Throughout this document, values are a machine-learned model's estimates of what the named functional would produce, not calculations or measurements. Some random noise has been added.

Note that the estimated hybrid DFT (HSE06) binding energy (positive if they attract) (between neutral defects) for the hydrogen-tellurium pair (H_{O}–Te_{O}) in ZrHfO4 (Pc, modeled as an ordered alloy) is 0.66 eV.
The pair binding energy for neutral defects (energy cost of separating the pair) for a defect pair of nitrogen incorporated on the carbon sublattice and phosphorus incorporated on the carbon sublattice in 3C-SiC, according to estimated hybrid DFT (HSE06), is about 1.76 eV.
Checked the estimated hybrid DFT (HSE06) binding energy (neutral defects, positive means attraction) for a F–B defect pair (F(O)–B(i)) in α-SnO (#129) and got -0.4 eV.
Applied to a complex of substitutional sulfur on the oxygen site and copper in an interstitial position (S_O–Cuᵢ) in rutile (TiO₂), estimated hybrid DFT (HSE06) gives the E_b (energy released on pairing) for neutral defects as about 0.3 eV.
The predicted binding energy of the complex (neutral defects, energy cost of separating the pair) for the vanadium interstitial next to the S interstitial in ferroelectric orthorhombic HfO2, using estimated hybrid DFT (HSE06), is 4.1 eV.
Turning to the Hfᵢ–V_{O} center in wurtzite beryllium oxide, the estimated hybrid DFT (HSE06) pairing energy (neutral defects, energy released on pairing) amounts to 1.8 eV.
The estimated hybrid DFT (HSE06) binding energy (positive if they attract) (between neutral defects) for a F dopant on an O site adjacent to an interstitial Mn atom in rutile tin dioxide (P4₂/mnm) is -0.4 eV.
Here the pairing energy (isolated neutral defects minus neutral pair, positive if bound) for an adsorbed copper atom directly beside an extra chromium atom on the monolayer in 1L MoTe2 is given by estimated hybrid DFT (HSE06) as 0.9 eV.
Within estimated hybrid DFT (HSE06), the pairing energy (positive means attraction) for neutral defects for the Al_Si–P_O center in zircon-type O₄SiZr comes to 1.60 eV.
